- hafnium titanium germanide (Hf2TiGe2) [Amm2]: ML-r²SCAN ħω_p 2.97 eV
- amorphous Sr0.8Al0.2O1.1 on monolayer MoS2: ML-r²SCAN with hybrid band edges (remark: a learned potential made the glass; this method failed a lab check) electron tunneling barrier 3.27 eV
- lithium nickel oxide (LiNi12O13) [R-3]: ML-r²SCAN bulk modulus K 203 GPa
- AgZn2AlS4 [Pc]: ML-r²SCAN, averaged at 300 K, over all directions average effective mass of holes 1.53 m0